Output of a DFT surrogate for possibly hypothetical materials

We ran ML-DFT-r2SCAN on Ca and Pd on each other's sites in CaPd (Cmcm) (charge: 0) and found that its close anti-site pair energy is 3.02 eV.
When Te and La on each other's sites in La12Te4C3N3 (P4/mbm) (charge: 0) is calculated with ML-DFT-r2SCAN, the close anti-site pair energy is 4.66 eV.
When the Am_Mo–Mo_Am double antisite in tetragonal Am2GeMoO8 (I-4, tetragonal) (charge: 0) is calculated with ML-DFT-r2SCAN, the close anti-site pair energy is 3.17 eV.
We ran ML-DFT-r2SCAN on Mo and Pd on each other's sites in MoPd2 (Pnma) (charge: 0) and found that its close anti-site pair energy is 0.96 eV.